# Surrogate-model predictions for materials that may not exist

formula & space group & functional & result \\
\hline
hexagonal CaNiO3 & P6_3/mmc, no. 194 & ML-r2SCAN+U shifted to the HSE06 gap & optical constant n at 589 nm 2.62 \\
monoclinic Br4LiY & C2/m, no. 12 & ML-r2SCAN+rVV10 & hole DOS effective mass 2.77 m_e \\
orthorhombic CaInPrS4 & Cmcm, no. 63 & ML-DFT (r2SCAN) & αh 2.38 \\
Cr4SrAs3 & P-31m & ML-DFT (r2SCAN) & magnetic polarization J 0.014 T \\